Estimated by a model fitted to DFT

estimated r2SCAN run on BeO (P63mc), Be-site Ta with an adjacent Be vacancy carrying total charge +1, wurtzite finished: migration energy = 3.22 eV
ML-predicted r2SCAN run on CdTe (F-43m), Cr atom at an interstitial site, q = +1, zinc-blende finished: migration barrier = 0.52 eV
ML-HSE06 run on 3C-SiC, Ca on Si moving with a neighbouring V_Si [-2] finished: hopping barrier for long-range diffusion = 4.15 eV
surrogate HSE06 run on zinc-blende BAs, diffusing Br interstitials in the -1 charge state finished: migration enthalpy = 1.54 eV
ML-estimated r2SCAN run on monoclinic HfO2, interstitially diffusing N [-3] finished: rate-limiting migration barrier = 2.34 eV
estimated r2SCAN run on CaF2 (Fm-3m), interstitial Si atom, q = +2, fluorite-type finished: migration enthalpy = 1.52 eV
estimated r2SCAN run on cuprite Cu2O, +3 state of the interstitial Sb atom finished: hopping barrier for long-range diffusion = 0.94 eV
ML-predicted r2SCAN run on Al2O3, +2 state of Co atom at an interstitial site, θ-phase finished: activation energy for migration = 0.47 eV
ML-predicted r2SCAN run on TiC (Fm-3m), N migration by the vacancy mechanism, rock-salt, on Ti's site, paired with a vacancy of Ti finished: energy barrier for diffusion (excluding formation) = 5.29 eV
ML-r2SCAN run on Si, Ru_Si bound to a nearest-neighbour Si vacancy, q = +1, diamond-cubic finished: hopping barrier for long-range diffusion = 1.7 eV
ML-estimated HSE06 run on Y2O3 (Ia-3), -2 state of Y-site Nb with an adjacent Y vacancy, bixbyite finished: migration barrier = 2.86 eV
ML-predicted r2SCAN run on BN (P63/mmc), migration of interstitial Cd, hexagonal, charge +2 finished: migration barrier = 0.32 eV
ML-r2SCAN run on SrTiO3 (I4/mcm), Ni migration by the interstitial mechanism, tetragonal, charge +3 finished: migration barrier = 2.01 eV
estimated r2SCAN run on InP (F-43m), interstitial Au atom carrying total charge +1, zinc-blende finished: migration barrier = 0.65 eV
estimated r2SCAN run on β-Ga2O3, Cu substituting Ga and migrating via a Ga vacancy [-4] finished: activation energy for migration = 1.89 eV
ML-predicted r2SCAN run on TiO2, diffusing Mn interstitials in charge state +2, anatase finished: diffusion barrier = 0.84 eV
estimated DFT-r2SCAN run on gallium phosphide, migration of the vanadium interstitial, neutral charge state finished: migration barrier = 1.15 eV
ML-HSE06 run on rock-salt MgO, Nb_Mg-V_Mg pair [-2] finished: energy barrier for diffusion (excluding formation) = 2.84 eV
estimated r2SCAN run on LiTaO3 (R3c), La_int^+3, rhombohedral finished: migration barrier = 2.84 eV
ML-estimated r2SCAN run on monoclinic ZrO2, mobile interstitial Ba in charge state +2 finished: rate-limiting migration barrier = 2.06 eV
ML-predicted r2SCAN run on ZnSe, Pd in interstitial configuration with charge 0, zinc-blende finished: energy barrier for diffusion (excluding formation) = 0.47 eV
estimated r2SCAN run on diamond, vacancy-assisted Nb on C sites (with V_C) in the 0 charge state finished: energy barrier for diffusion (excluding formation) = 7.85 eV
surrogate r2SCAN run on La2O3, Br interstitial, q = +1, hexagonal finished: migration enthalpy = 1.17 eV
surrogate r2SCAN run on ZrN, Cu on N moving with a neighbouring V_N, rock-salt finished: migration energy = 3.56 eV